Estimated by a model fitted to DFT

{"formula": "baddeleyite-type HfO2", "case": "one P atom in place of a host O atom as a nearest neighbour of a vacant O site", "xc": "ML-estimated HSE06", "remark": "shallow levels aren't counted", "thermodynamic +5/+3 level above the valence band [eV]": 1.82}
{"formula": "wurtzite AlN", "sg": "P63mc", "case": "single N interstitial directly beside As substituting for N", "xc": "estimated HSE06", "binding energy with pair and constituents neutral [eV]": 0.61}
{"formula": "α-quartz SiO2", "case": "Be on Si's site next to Sn on Si's site", "xc": "estimated HSE06", "reaction energy gain for Be_Si(-1) + Sn_Si(0) → Be_Si–Sn_Si(-1) [eV]": 0.4}
{"formula": "alpha-Al2O3", "case": "nearest-neighbor pair of substitutional Sn on the Al sublattice and Br on the O site", "xc": "estimated HSE06", "fixed-charge binding energy (q = -2) [eV]": 0.89}
{"formula": "hexagonal La2O3", "case": "nearest-neighbor pair of interstitial H and substitutional P on the La sublattice", "xc": "surrogate HSE06", "fixed-charge binding energy for P_La(-3) + H_i(-1) → P_La–H_i(-4) [eV]": 0.36}
{"formula": "ZnTe", "sg": "F-43m", "case": "-2 state of C on the Te site paired with a Te vacancy, zinc-blende", "xc": "ML-predicted r2SCAN", "long-range migration barrier [eV]": 2.16}
{"formula": "ZnO", "sg": "P63mc", "case": "In migration by the interstitial mechanism, wurtzite, charge +1", "xc": "surrogate HSE06", "migration energy [eV]": 0.76}
{"formula": "zinc-blende GaP", "sg": "F-43m", "case": "nearest-neighbour pair of substitutional Cl on the P site and C occupying one P site", "xc": "ML-predicted HSE06", "binding energy, neutral complex from neutral partners [eV]": 2.09}
{"formula": "wurtzite GaN", "case": "interstitially diffusing H carrying total charge -1", "xc": "ML-predicted r2SCAN", "rate-limiting migration barrier [eV]": 1.57}
{"formula": "diamond cubic Si", "case": "Be on Si's site next to Fe on Si's site", "xc": "surrogate HSE06", "energy released by the reaction Be_Si(-2) + Fe_Si(+1) + h⁺ → Be_Si–Fe_Si(0) [eV]": 1.43}
{"formula": "zinc-blende SiGe", "sg": "F-43m", "case": "complex of S on the Ge site and a vacancy on the Ge site, an ordered alloy", "xc": "ML-predicted HSE06", "complex binding energy, S_Ge(0) + v_Ge(-1) → S_Ge–v_Ge(-1) [eV]": 1.81}
{"formula": "4H-SiC", "case": "Co_Si substitutional defect as a nearest neighbour of Te on the C sublattice", "xc": "ML-HSE06", "remark": "shallow levels aren't counted", "depth of the +1/0 level below the CBM [eV]": 2}
{"formula": "fluorite CaF2", "case": "substitutional Si on the Ca sublattice diffusing with a Ca vacancy, q = -2", "xc": "surrogate HSE06", "diffusion barrier [eV]": 1.77}
{"formula": "anatase (TiO2)", "case": "nearest-neighbour configuration of In at a site normally held by Ti and one Zr atom in place of a host Ti atom", "xc": "surrogate HSE06", "stabilization energy of the pair in In_Ti(0) + Zr_Ti(0) → In_Ti–Zr_Ti(0) [eV]": -0.02}
{"formula": "β-Ga2O3", "case": "interstitial Au atoms, q = +3", "xc": "ML-estimated r2SCAN", "diffusion barrier [eV]": 1.11}
{"formula": "β-Si3N4", "case": "nearest-neighbor pair of a Cr atom at an interstitial site and Nb replacing a Si atom", "xc": "estimated HSE06", "binding energy, neutral complex from neutral partners [eV]": 1.57}
{"formula": "zinc-blende CdTe", "case": "Ag replacing a Cd atom paired with Ge substituting for Cd", "xc": "ML-predicted HSE06", "charge-conserving binding energy for Ag_Cd(-1) + Ge_Cd(0) → Ag_Cd–Ge_Cd(-1) [eV]": 0.11}
{"formula": "InP", "sg": "F-43m", "case": "vacancy-mediated C diffusion, zinc-blende, on P's site, paired with a vacancy of P, charge +2", "xc": "surrogate HSE06", "energy barrier for diffusion (excluding formation) [eV]": 2.3}
{"formula": "Sc2O3", "case": "Ta interstitial with charge +5, bixbyite", "xc": "ML-estimated HSE06", "migration barrier [eV]": 2.53}
{"formula": "diamond-cubic Ge", "sg": "Fd-3m", "case": "Cl on the Ge site paired with a F_i interstitial", "xc": "ML-predicted HSE06", "binding energy (Fermi level at the valence band's top) [eV]": 1.49}
{"formula": "sinoite (Si2N2O)", "case": "nearest-neighbor pair of Sc substituting for Si and substitutional Cu on the Si sublattice", "xc": "ML-HSE06", "binding energy (attraction positive) for Cu_Si(0) + Sc_Si(0) → Cu_Si–Sc_Si(0) [eV]": 0.78}
{"formula": "litharge-type SnO", "case": "Fe interstitial with charge +2", "xc": "ML-HSE06", "migration barrier [eV]": 0.63}
{"formula": "HfZrO4", "sg": "Pc", "case": "migration of interstitial Mn, ordered ferroelectric, charge 0", "xc": "estimated r2SCAN", "kinetic barrier to long-range diffusion [eV]": 1.8}
{"formula": "monoclinic ZrO2", "sg": "P21/c", "case": "Ge on Zr's site next to Sn on Zr's site", "xc": "ML-predicted HSE06", "binding energy (attraction positive) for Ge_Zr(-2) + Sn_Zr(-2) → Ge_Zr–Sn_Zr(-4) [eV]": -0.37}